At the ML-r²SCAN level, Mg2Ga4GeN6 in C2/c (remark: without LO-TO splitting) shows a maximum zone-center phonon frequency (no LO-TO splitting) of 717 cm^-1. At the ML-r²SCAN level, a neutral W vacancy defect (VW) in W3Al in P4/nmm (under tungsten-rich conditions) shows an energy of formation of 2.3 eV. At the ML-r2SCAN+rVV10 with HSE06 band edges level, Sb (0001)/Sr2TiO4 (001) (K2NiF4 structure) shows an electron injection barrier of 2.4 eV. According to ML-r2SCAN+rVV10 with HSE06 band edges, R-3m CaCN2(01-12) on C2/m ZnV2O6(10-1) has a valence band discontinuity ΔEv (positive if higher in CaCN2) of 1.8 eV. At the ML-r2SCAN+rVV10 level, ZnS (110) (F-43m) on SnO2 (110) (P42/mnm) (remark: this method failed a lab check) shows a work of separation of 0.8 J/m^2. At the ML-HSE06 level, Ho3Cu3Sb4 (110) in I-43d (from the bulk band edges) (remark: 4f levels left out) shows an ionization potential of 4.8 eV. According to ML-r²SCAN, AuGeSiGa3 in Cm (remark: without LO-TO splitting) has a maximum zone-center phonon frequency (no LO-TO splitting) of 347 cm^-1. According to ML-r2SCAN+U, with HSE06's ε∞, Mg2CuTeO6 in I4/m has a low-frequency dielectric constant of 11. According to ML-r²SCAN, a crystalline MoTiN2/HfO2 stack (remark: a learned potential made the glass; this method failed a lab check) has an eWF of 3.8 eV. At the ML-r²SCAN level, amorphous C65Co11W9B15 (remark: a learned potential made the glass) shows a density of 6.9 g cm⁻³. According to ML-r²SCAN, Na2PuF6 in Immm has a conduction-band effective mass of 17 m0. According to ML-DD-RSH-CAM, a Tm vacancy defect (VTm) in Tm3GaO6 in Cmc21 (remark: further charges may be stable; 4f levels left out) has a (0/-1) CTL above the VBM of 2.5 eV. According to ML-r²SCAN, GdMoP4 in Pbam has a predicted VBM–CBM gap of 0.0 eV. At the ML model of the study of adsorption in HSE06+D4 (starting from r2SCAN's structures) level, BaSrLa4O8 (11-20) in R3 shows an adsorption energy ΔE_F calculated with HSE06+D4 of -0.3 eV. At the ML-HSE06 level, Ba12Pd5F5 in P4mm shows a predicted VBM–CBM gap of 0.0 eV. According to ML-r2SCAN+rVV10 with HSE06 band edges, NbRu (101) (P4/mmm)/Sr2SnS4 (010) (Ama2) (remark: this method failed a lab check) has an electron injection barrier of 0.9 eV. At the ML-r2SCAN with HSE06 band edges level, Sc2Pt deposited on AlGaN2 (000-1) (remark: this method failed a lab check) shows an electron injection barrier of 1.6 eV. At the ML-r²SCAN level, LiSeH·H2O in C2/m (remark: without LO-TO splitting) shows a maximum zone-center phonon frequency (no LO-TO splitting) of 3654 cm^-1. At the ML-HSE06 + SOC level, the Si0.09375Ge0.90625/In0.125Al0.875P0.6875Sb0.3125 heterojunction on a (001) GaP substrate (remark: this method failed a lab check) shows a valence band discontinuity ΔEv (positive if higher in Si0.09375Ge0.90625) of 0.6 eV. At the ML-r2SCAN+rVV10 with HSE06 band edges level, Sr on Se's site in Sr3SnSe4 in I-43m (in the growth that favours it most) (remark: further charges may be stable) shows a defect formation energy at mid-gap of 4.1 eV. According to ML-r2SCAN+rVV10 with HSE06 band edges, Fm-3m VH2(111) on P42/mnm MgSb2O6(101) (remark: this method failed a lab check) has an electron injection barrier of 0.1 eV. At the ML-HSE06 level, TlCaO2Cl in P21/m shows a predicted VBM–CBM gap of 3.2 eV. According to ML-r²SCAN, LaYFe4Si4C2 in I4/mmm has a B0 of 138 GPa. At the ML-r2SCAN+U level, YMnO2(BO3) in C2/m (remark: without LO-TO splitting) shows a maximum zone-center phonon frequency (no LO-TO splitting) of 1284 cm^-1.